ML estimates for materials that may not exist (not calculations).

When tetragonal ordered Ta₀.₅Nb₂.₅W₂ in P4/mmm, no. 123 is calculated with ML-r²SCAN, the estimated Eg is 0.00 eV.
When monoclinic HgAl₂Ge₃As₄ in C2, no. 5 is calculated with ML-r2SCAN+rVV10, the estimated Eg is 0.68 eV.